ML estimates for real and hypothetical materials:

ML-DFT (r2SCAN) run on V3Zn2Ni4Ag3Se8S4 (R3m) finished: absorption of a small sphere in water (400 to 700 nm) = 12 μm²/μm³
ML-DFT (r2SCAN) run on MgHf2In3 (Cmmm) finished: absorption of a small sphere in water (400 to 700 nm) = 12 μm²/μm³
ML-DFT (r2SCAN) run on Ca3Br2Sn4 (P4/mmm) finished: absorption of a small sphere in water (400 to 700 nm) = 21 μm²/μm³
ML-DFT (r2SCAN) run on HoPtSn2 (Immm) finished: absorption of a small sphere in water (400 to 700 nm) = 13 μm²/μm³
ML-DFT (r2SCAN) run on Sr2Ga3Si4 (Cmce) finished: absorption of a small sphere in water (400 to 700 nm) = 11 μm²/μm³
ML-DFT (r2SCAN) run on TaNiGa2 (Cmme) finished: absorption of a small sphere in water (400 to 700 nm) = 12 μm²/μm³
ML-DFT (r2SCAN) run on Y2Cu3PtSi4 (P-4m2) finished: absorption of a small sphere in water (400 to 700 nm) = 16 μm²/μm³
ML-DFT (r2SCAN) run on Y4In (I4/m) finished: absorption of a small sphere in water (400 to 700 nm) = 20 μm²/μm³